Estimates for ideal, clean interfaces

Crystal	Theory	Work of separation [J/m2]
CuInSe2(103) on top of LiNbO2(0001)	ML-predicted r2SCAN+rVV10	0.87
R-3c Zr3O(10-11) on Pm-3m RuAl(100)	ML-predicted r2SCAN+rVV10	5.48
Li3Sb(110) on top of Si(110)	ML-predicted r2SCAN+rVV10	1.42
Pt2Si(101) on top of Cu2GeTe3(121)	ML-predicted r2SCAN+rVV10	1.35